Estimates from a network trained on simulations for real and hypothetical materials (not calculations):

Task: estimate the ML-hybrid DFT (HSE06) result for amorphous 51.9SiO2-25.9Ta2O5-22.2Al2O3 (mol%) (remark: a learned potential made the glass).
Answer: estimated band gap including tail states 4.90 eV

Q: What does ML-r2SCAN+D3 give for amorphous As13Si6S81 (remark: a learned potential made the glass)?
A: The estimated bandgap without tail states is 2.37 eV.

Q: What does ML-r2SCAN+D3 give for amorphous As36Te38Se26 (remark: a learned potential made the glass)?
A: The estimated bandgap without tail states is 1.20 eV.

Q: What does ML-DFT (r2SCAN) give for amorphous Ta59Si41 oxide (remark: a learned potential made the glass)?
A: The estimated band gap including tail states is 3.89 eV.

Q: What does ML-DFT (r2SCAN) give for amorphous 47.1Y2O3-27.9SrO-25SiO2 (mol%) (remark: a learned potential made the glass)?
A: The estimated band gap including tail states is 4.05 eV.

Task: estimate the ML-hybrid DFT (HSE06) result for amorphous 81.1SiO2-5.3Y2O3-9.5SrO-4.2MgO (mol%) (remark: a learned potential made the glass).
Answer: estimated band gap including tail states 5.72 eV

Q: What does ML-r2SCAN+D3 give for amorphous Si14Ge17S69 (remark: a learned potential made the glass)?
A: The estimated bandgap without tail states is 2.56 eV.

Task: estimate the ML-hybrid DFT (HSE06) result for amorphous Si64Sr23Sc13 oxide (remark: a learned potential made the glass).
Answer: estimated band gap including tail states 5.61 eV

Task: estimate the ML-hybrid DFT (HSE06) result for amorphous Si0.54Ta0.46O1.383N0.565 (remark: a learned potential made the glass).
Answer: estimated band gap including tail states 3.36 eV

Task: estimate the ML-DFT (r2SCAN) result for amorphous 40.8Al2O3-59.2SiO2 (mol%) (remark: a learned potential made the glass).
Answer: estimated band gap including tail states 4.48 eV

Q: What does ML-hybrid DFT (HSE06) give for amorphous As12Sb7S81 (remark: a learned potential made the glass)?
A: The estimated bandgap without tail states is 2.59 eV.

Q: What does ML-hybrid DFT (HSE06) give for amorphous Si14Ge24Te62 (remark: a learned potential made the glass)?
A: The estimated bandgap without tail states is 1.38 eV.

Task: estimate the ML-r2SCAN+D3 result for amorphous As41S53Se6 (remark: a learned potential made the glass).
Answer: estimated bandgap without tail states 2.00 eV

Q: What does ML-r2SCAN+D3 give for amorphous Ge23Si4Te73 (remark: a learned potential made the glass)?
A: The estimated bandgap without tail states is 0.95 eV.

Task: estimate the ML-r2SCAN+D3 result for amorphous Ge29Si8Sb7S38Se18 (remark: a learned potential made the glass).
Answer: estimated bandgap without tail states 1.82 eV

Q: What does ML-r2SCAN+D3 give for amorphous As34Sb26S40 (remark: a learned potential made the glass)?
A: The estimated bandgap without tail states is 1.52 eV.